| Formula | Theory | n-SBH [eV] |
|---|---|---|
| Pt3Sn(111)/K-terminated KMgF3(001) | ML-r2SCAN+rVV10 with HSE06 band edges | 5.56 |
| AgMg(110)/Sc2Si2O7(111) | ML-r2SCAN+rVV10 with HSE06 band edges | 1.51 |
| Al(001)/corundum-type In2O3(11−20) | ML-r2SCAN+rVV10 with HSE06 band edges | -0.74 |
| Cu3Au(111)/Cu2O(111) | ML-r2SCAN+rVV10 with HSE06 band edges | 1.02 |
| CuZn(110)/CeO2(110) | ML-r2SCAN+rVV10 with HSE06 band edges | 0.89 |
| Cu(111)/LiCl(110) | ML-r2SCAN+rVV10 with HSE06 band edges | 3.91 |
| Rh(001)/Li2CO3(001) | ML-r2SCAN+rVV10 with HSE06 band edges | 4.19 |
| NiAl(110)/Ta3N5(110) | ML-r2SCAN+rVV10 with HSE06 band edges | 0.38 |
| NiAl(110)/LaInO3(010) | ML-r2SCAN+rVV10 with HSE06 band edges | 1.55 |
| Sn(100)/baddeleyite-type ZrO2(−111) | ML-r2SCAN+rVV10 with HSE06 band edges | 1.33 |
| Al(111)/baddeleyite-type ZrO2(001) | ML-r2SCAN+rVV10 with HSE06 band edges | 0.90 |
| NiAl(110)/BaWO4(101) | ML-r2SCAN+rVV10 with HSE06 band edges | 2.23 |
| Ir(111)/MgCO3(10−14) | ML-r2SCAN+rVV10 with HSE06 band edges | 3.35 |
| Au(111)/BaF2(110) | ML-r2SCAN+rVV10 with HSE06 band edges | 5.11 |
| Li(110)/ZnO(10−10) | ML-r2SCAN+rVV10 with HSE06 band edges | -0.33 |
| Fe(110)/HfGeO4(001) | ML-r2SCAN+rVV10 with HSE06 band edges | 2.04 |
| CuPd(110) on YAlO3(100) (orthorhombic perovskite structure) | ML-r2SCAN+rVV10 with HSE06 band edges | 3.72 |
| CuZn(110)/corundum-type Al2O3(01−12) | ML-r2SCAN+rVV10 with HSE06 band edges | 4.01 |
| Tl(0001)/BiOCl(001) | ML-r2SCAN+rVV10 with HSE06 band edges | -0.22 |
| Cu3Au(111) on BaO-ended BaZrO3(001) (cubic perovskite structure) | ML-r2SCAN+rVV10 with HSE06 band edges | 2.09 |
| Cu(111)/α-cristobalite-type SiO2(111) | ML-r2SCAN+rVV10 with HSE06 band edges | 4.81 |
| Sb(0001)/LaAlO3(11−20) | ML-r2SCAN+rVV10 with HSE06 band edges | 2.03 |
| W(110)/MgO(001) | ML-r2SCAN+rVV10 with HSE06 band edges | 3.28 |
| Tl(0001) on HfSiO4(100) (zircon structure) | ML-r2SCAN+rVV10 with HSE06 band edges | 2.10 |
| La(001)/CeO2(110) | ML-r2SCAN+rVV10 with HSE06 band edges | 0.59 |
| Nb(110)/Bi2O3(010) | ML-r2SCAN+rVV10 with HSE06 band edges | 1.02 |
| TiAl(101)/CaF2(110) | ML-r2SCAN+rVV10 with HSE06 band edges | 2.95 |
| Ir(111)/MgF2(101) | ML-r2SCAN+rVV10 with HSE06 band edges | 4.03 |
| Bi(0001)/LaOCl(001) | ML-r2SCAN+rVV10 with HSE06 band edges | 1.81 |
| Ir(111)/corundum-type In2O3(11−20) | ML-r2SCAN+rVV10 with HSE06 band edges | -0.07 |
| Pt(111)/rutile-type SiO2(110) | ML-r2SCAN+rVV10 with HSE06 band edges | 4.14 |
| Ni(001)/PbF2(111) | ML-r2SCAN+rVV10 with HSE06 band edges | 2.37 |